Machine-learning estimates, not calculations

| compound | symmetry | case | method | result |
|---|---|---|---|---|
| ZnS | F-43m | Ge interstitial [+2], zinc-blende | estimated r2SCAN | migration barrier 0.85 eV |
| Ni | Fm-3m | C on Ni moving with a neighbouring V_Ni, fcc | surrogate r2SCAN | hopping barrier for long-range diffusion 1.23 eV |
| CdTe | F-43m | migration of interstitial iodine, zinc-blende, charge +1 | ML-r2SCAN | hopping barrier for long-range diffusion 0.87 eV |
| GeO2 | - | Br interstitial with charge +3, α-quartz | estimated r2SCAN | migration energy 1.13 eV |
| MgO | Fm-3m | Cl_O bound to a nearest-neighbour O vacancy with charge +3, rock-salt | ML-HSE06 | activation energy for migration 2.21 eV |
| bulk hexagonal BN | - | Cr on interstitial sites with charge 0 | surrogate r2SCAN | activation energy for migration 0.28 eV |
| TiSi2 | Fddd | Cd migration by the vacancy mechanism, C54, on Si's site, paired with a vacancy of Si | ML-r2SCAN | kinetic barrier to long-range diffusion 1.35 eV |
| Ga2O3 | C2/m | vanadium migration by the interstitial mechanism, β-phase, charge +1 | surrogate r2SCAN meta-GGA | migration barrier 0.51 eV |
| zinc-blende ZnSe | - | interstitially diffusing Sb in charge state +1 | ML-r2SCAN | energy barrier for diffusion (excluding formation) 0.62 eV |
| 3C-SiC | - | Sn interstitial carrying total charge 0 | ML-predicted r2SCAN | activation energy for migration 2.24 eV |
| zinc-blende AlAs | - | +2 state of diffusing S interstitials | surrogate HSE06 | migration energy 1.25 eV |
| GaSb | - | Mn interstitial carrying total charge 0, zinc-blende | ML-predicted r2SCAN | migration enthalpy 0.34 eV |
| rhombohedral YOF | - | interstitial W atom in charge state 0 | ML-estimated r2SCAN | diffusion barrier 1.92 eV |
| NiSi | Pnma | C migration by the vacancy mechanism, orthorhombic, on Ni's site, paired with a vacancy of Ni | ML-estimated r2SCAN | migration enthalpy 1.91 eV |
| zinc-blende BAs | - | mobile interstitial Hf in charge state +1 | estimated r2SCAN | diffusion barrier 2.96 eV |
| zinc monoxide | - | vanadium interstitial migration, +1 charge state | estimated DFT-HSE06 | migration barrier 1.07 eV |
| LiTaO3 | R3c | H_i(-1), rhombohedral | estimated r2SCAN | energy barrier for diffusion (excluding formation) 0.76 eV |
| SnO | P4/nmm | interstitial Hf atom with charge +2, tetragonal | ML-estimated r2SCAN | migration barrier 1.4 eV |
| bulk 2H-WSe2 | - | interstitial Hf atoms carrying total charge +4 | ML-estimated r2SCAN | hopping barrier for long-range diffusion 1.69 eV |
| ZnTe | F-43m | Ti migration by the vacancy mechanism, zinc-blende, on Zn's site, paired with a vacancy of Zn, charge 0 | ML-r2SCAN | rate-limiting migration barrier 1.42 eV |
| monoclinic ZrO2 | - | mobile interstitial N in charge state +1 | ML-HSE06 | rate-limiting migration barrier 2.68 eV |
| La2O3 | - | Cl_O with a neighbouring V_O carrying total charge +3, hexagonal | ML-r2SCAN | migration barrier 1.25 eV |
| bixbyite Y2O3 | - | +1 state of interstitial Cl atoms | ML-estimated HSE06 | migration barrier 1.82 eV |
| Rh | Fm-3m | gallium migration by the vacancy mechanism, fcc, on Rh's site, paired with a vacancy of Rh | ML-estimated r2SCAN | kinetic barrier to long-range diffusion 1.71 eV |
| zinc-blende InP | - | diffusing H interstitials with charge -1 | ML-predicted HSE06 | migration barrier 1.12 eV |
| LaAlO3 | R-3c | interstitial As in charge state +5, rhombohedral | surrogate HSE06 | migration energy 2.77 eV |
| In2O3 | Ia-3 | interstitial Pt atoms in charge state +4, bixbyite | surrogate HSE06 | activation energy for migration 1.87 eV |
| polar orthorhombic HfO2 | - | vanadium diffusing interstitially, neutral | ML-r²SCAN | migration barrier 2.24 eV |
| GaP | - | Li(Ga) diffusing via V(Ga), q = -5, zinc-blende | ML-predicted r2SCAN | hopping barrier for long-range diffusion 1.78 eV |
| Si | Fd-3m | Sc migration by the interstitial mechanism, diamond-cubic, charge +3 | ML-r2SCAN | kinetic barrier to long-range diffusion 1.35 eV |
| Y3Al5O12 | Ia-3d | interstitial Mo atom in charge state +1, garnet | ML-HSE06 | migration enthalpy 1.06 eV |
| Au | Fm-3m | migration of interstitial fluorine, fcc | ML-estimated r2SCAN | kinetic barrier to long-range diffusion 0.35 eV |